Estimated by a model fitted to DFT

HfO2 (Pca21), +1 state of Au on interstitial sites, polar orthorhombic; ML-estimated r2SCAN; migration barrier: 1.28 eV